Rough figures, taken from calculations and perturbed at random.

Result for the interface of β-AlGa0.75In0.25O3 with β-Ga1.75Al0.25O3 grown on β-AlIn0.25Ga0.75O3(010) (remark: this method failed a lab check: barrier for holes), approximate dielectric-dependent hybrid with spin–orbit coupling level, hole barrier from the first layer into the second: about 0.0 eV.
The hole barrier from the first layer into the second that approximate HSE06 with spin–orbit coupling assigns to the interface of AlSb0.875As0.125 with CdSe grown on GaAs0.25Sb0.75(110) is 1.12 eV.
For the interface of ZnO with Zn0.6875Mg0.3125O grown on GaN(0001) (remark: this method failed a lab check: barrier for holes), the approximate HSE06 with spin–orbit coupling hole barrier from the first layer into the second is 0.20 eV.
Next is the interface of In0.0625Al0.9375As0.0625P0.9375 with GaAs grown on In0.25Al0.75P(001), where approximate HSE06 with spin–orbit coupling puts the hole barrier from the first layer into the second at -1.15 eV.
Evaluating the hole barrier from the first layer into the second for AlAs0.875Sb0.125/Al0.75Ga0.25As on GaAs(110) with approximate HSE06 with spin–orbit coupling gives 0.08 eV.
Modelling AlAs0.8125P0.1875/GaAs on AlAs0.5625P0.4375(001) with approximate HSE06 with spin–orbit coupling, one finds that the hole barrier from the first layer into the second is -0.66 eV.
Approximate HSE06 with spin–orbit coupling predicts the hole barrier from the first layer into the second for In0.5625Ga0.4375As/AlAs0.4375Sb0.5625 on InP(110) to be about -0.24 eV.
Within approximate HSE06 with spin–orbit coupling, the hole barrier from the first layer into the second for the interface of Al0.8125In0.1875P with GaP0.5625As0.4375 grown on GaAs0.6875P0.3125(110) comes to about -0.7 eV.
If approximate HSE06 with spin–orbit coupling is used for In0.5625Al0.1875Ga0.25P/GaAs on GaAs(001), the resulting hole barrier from the first layer into the second is -0.64 eV.
Property: hole barrier from the first layer into the second; system: the interface of Al0.5Ga0.5As0.25P0.75 with Al0.0625Ga0.9375As0.1875P0.8125 grown on Al0.1875Ga0.8125P(001); approximate HSE06 with spin–orbit coupling value: about -0.37 eV.
Turning to GaSb/In0.5Ga0.5As0.375Sb0.625 on GaSb(001), the approximate HSE06 with spin–orbit coupling hole barrier from the first layer into the second amounts to about 0.3 eV.
The short answer is that the approximate HSE06 with spin–orbit coupling hole barrier from the first layer into the second for the interface of GaSb0.9375As0.0625 with GaSb0.875P0.125 grown on GaSb(001) is 0.1 eV.
Using approximate HSE06 with spin–orbit coupling, we find that the hole barrier from the first layer into the second for the interface of Mg0.4375Hg0.5625Te with CdTe0.875Se0.125 grown on CdTe(001) is about 0.18 eV.
Using approximate dielectric-dependent hybrid with spin–orbit coupling, we find that the hole barrier from the first layer into the second for the interface of K0.5Na0.5Nb0.25Sb0.75O3 with Na0.5K0.5TaO3 grown on K0.5Na0.5Nb0.25Sb0.75O3(001) is about -0.30 eV.
The approximate HSE06 with spin–orbit coupling value of the hole barrier from the first layer into the second for the interface of In0.0625Al0.5625Ga0.375Sb with Ga0.3125Al0.6875Sb grown on GaSb(001) is about 0.14 eV.
